Machine-learning estimates, not calculations

HfO2 (Pca21), vacancy of Hf next to interstitial Mn by ML-estimated HSE06 → binding energy (attraction positive) for v_Hf(-2) + Mn_i(+3) → v_Hf–Mn_i(+1) 5.06 eV